Estimated by a model fitted to DFT

formula; theory; remark; result
P-4m2 HgCdTe2(112) [zincblende (110)] on I-42m Cu2CdSnTe4(001); surrogate r2SCAN+rVV10; -; work per unit area to separate the interface into two free surfaces 0.3 J/m2
tetragonal Bi2O2Se(112)/orthorhombic BaGeO3(001); surrogate r2SCAN+rVV10; -; work per unit area to separate the interface into two free surfaces 0.8 J/m2
rhombohedral Al4C3(0001)/tetragonal K2MgH4(001); surrogate r2SCAN+rVV10; -; work per unit area to separate the interface into two free surfaces 0.4 J/m2
Al(111) on HfC(001) (rock salt structure); surrogate r2SCAN+rVV10; this method has passed no lab check, and failed one on pairs that react; reversible work per unit area to separate the interface into two free surfaces 2.3 J/m2
Pm-3m Cu3Au(100) on Fm-3m Co2MnAl(100); surrogate r2SCAN+rVV10; -; work per unit area to separate the interface into two free surfaces 3.5 J/m2
orthorhombic HfSi2(021)/1T-PdTe2(0001); surrogate r2SCAN+rVV10; -; work per unit area to separate the interface into two free surfaces 1.1 J/m2
cubic TaN(100)/monoclinic Ni3Sn4(001); surrogate r2SCAN+rVV10; -; work per unit area to separate the interface into two free surfaces 2.4 J/m2
α-Ga(001)/cubic HfRu(110); surrogate r2SCAN+rVV10; -; work per unit area to separate the interface into two free surfaces 3 J/m2
cubic ScAl3(111)/tetragonal Sr2Nb5O9(001); surrogate r2SCAN+rVV10; -; work per unit area to separate the interface into two free surfaces 1.4 J/m2
tetragonal Ta3B2(100)/α-Ti2Se(010); surrogate r2SCAN+rVV10; -; work per unit area to separate the interface into two free surfaces 3.8 J/m2
AlB2-type YSi2(11-20)/monoclinic TaTe2(20-1); surrogate r2SCAN+rVV10; -; work per unit area to separate the interface into two free surfaces 0.7 J/m2
zircon-type TbAsO4(100)/orthorhombic CaSO4(001); surrogate r2SCAN+rVV10; -; work per unit area to separate the interface into two free surfaces 0.9 J/m2